Surrogate-model predictions

{"formula": "alpha-GaN", "case": "Si substituting for Ga directly beside one Ni atom in an interstitial position", "xc": "ML-HSE06", "remark": "shallow levels aren't counted", "transition level above valence band (+2/+1) [eV]": 1.23}